Estimates from a network trained on simulations for possibly hypothetical materials.

We ran ML-r²SCAN+rVV10 with HSE06 band edges on the ZnF2(110)/LuNbO4(110) interface and found that its valence band offset E_v(ZnF2) − E_v(LuNbO4) is -2.1 eV.

When Au8GeS6 (Pna21, orthorhombic) is calculated with ML-r²SCAN+rVV10, the predicted band-gap energy is 1.4 eV.

When HfZr2Cu(211) (P4/mmm, tetragonal) is calculated with ML-r2SCAN, the surface energy is 1.9 J/m2.

We ran ML-r²SCAN+rVV10 on C23H38N2O (C2, monoclinic) and found that its shear elastic modulus is 4.8 GPa.

We ran ML-r²SCAN+rVV10 on amorphous Hf73Nb27 oxide (remark: a learned potential made the glass) and found that its E-modulus is 129 GPa.

We ran ML-RPBE on Mg6GaSn5(001) (P2/m, monoclinic) and found that its CO adsorption energy (RPBE) is -0.2 eV.

We ran ML-HSE06 on ZnBeIn4S8 (F-43m) and found that its predicted band-gap energy is 2.2 eV.

When HfNb5ZnGaAu (P63/mmc, hexagonal) is calculated with ML-r2SCAN, the Drude plasma energy ħΩ_p is 3.3 eV.

When CuPd(110) on YTaO4(−111) (M′-fergusonite structure) is calculated with ML-r²SCAN+rVV10 with HSE06 band edges, the n-type Schottky barrier height is 2.2 eV.

When the (010) surface of Ca5Au4Cu (C2/m) is calculated with ML-r2SCAN, the work function Φ is 2.9 eV.

We ran ML-r²SCAN+rVV10 with HSE06 band edges on the LaBO3(011)/HgCdTe2(001) [zincblende (100)] interface and found that its valence band offset E_v(LaBO3) − E_v(HgCdTe2) is -2.0 eV.

When 1L ZrNCl in contact with Sb(01-12) is calculated with ML-r²SCAN+rVV10, the rigid work of separation is 0.3 J/m2.

When Sn-site Tb in K1 Na3 P4 Sn4 (P-1) (at the chemical potential limit most favorable to the defect) is calculated with ML-r²SCAN with HSE06 band edges (remark: further charges may be stable), the defect formation enthalpy with the Fermi energy at midgap is 1.9 eV.

When YbMo4O8 (C2/m) is calculated with ML-r²SCAN+U, the effective hole mass is 4 m_e.

We ran ML-GW (G₀W₀@r²SCAN) on PbSe2 (Pa-3) and found that its predicted band-gap energy is 1.1 eV.

When glassy Te–Al–O (30.5 at.% Te, 3.4 at.% Al and 66.1 at.% O) is calculated with ML-r²SCAN+rVV10 (remark: a learned potential made the glass), the density ρ is 5.4 g/cc.